Machine-learning estimates, not calculations

ML-r²SCAN+rVV10 gives YMg (100) on top of NaInS$_{2}$ (10$\bar{1}$1) (remark: this method failed a lab check: work of separation) an interface separation energy of 2.7 J m-2.
ML-r²SCAN+rVV10 predicts that the Y$_{2}$Si$_{2}$O$_{7}$ (110)–Re (0001) interface (remark: this method failed a lab check: a work of adhesion's change between two substrates) has a work of interfacial separation per unit area of 1.2 J m-2.
ML-r²SCAN+rVV10 gives the LaScO$_{3}$ (010)–Co (0001) interface (remark: this method failed a lab check: a work of adhesion's change between two substrates) a work of interfacial separation per unit area of 1.3 J m-2.
ML-r²SCAN+rVV10 gives BaAg$_{5}$ (11$\bar{2}$1) on top of Hf$_{3}$Te$_{2}$ (001) an interface separation energy of 0.8 J m-2.
ML-r²SCAN+rVV10 predicts that P4/mmm SrNb4O6(001) on Fm-3m PbTe(100) (remark: this method failed a lab check: work of separation) has an interface separation energy of 0.8 J m-2.
ML-r²SCAN+rVV10 gives Ru$_{5}$Si$_{3}$ (110) on top of Ge$_{2}$As$_{2}$Te$_{5}$ (0001) (remark: this method failed a lab check: work of separation) an interface separation energy of 2.1 J m-2.
ML-r²SCAN+rVV10 predicts that PrMg (100) on top of SrMg (100) has an interface separation energy of 1.3 J m-2.
ML-r²SCAN+rVV10 gives Cmmm Nb5B6(010) on P4/nmm PrOBr(001) (remark: this method failed a lab check: work of separation) an interface separation energy of 0.7 J m-2.
ML-r²SCAN+rVV10 predicts that HfB$_{12}$ (100) on top of monoclinic HfZrO$_{4}$ (001) [ferroelectric hafnia (100)] (remark: this method failed a lab check: work of separation) has an interface separation energy of 2.5 J m-2.
ML-r²SCAN+rVV10 predicts that Cu (110) on top of FeAl$_{6}$ (001) has an interface separation energy of 3.2 J m-2.
ML-r²SCAN+rVV10 gives CoSi$_{2}$ (111) on top of BeSe (110) (remark: this method failed a lab check: work of separation) an interface separation energy of 0.3 J m-2.
ML-r²SCAN+rVV10 predicts that Zn (0001) on top of CaZn$_{2}$P$_{2}$ (0001) (remark: this method failed a lab check: work of separation) has an interface separation energy of 0.9 J m-2.